Surrogate-model predictions

Task: estimate the ML-estimated HSE06 result for Mo on Hf's site next to S on O's site in o-HfO2 (Pca21) (remark: shallow levels aren't counted).
Answer: thermodynamic charge transition level (+8/+6) from the valence band 0.57 eV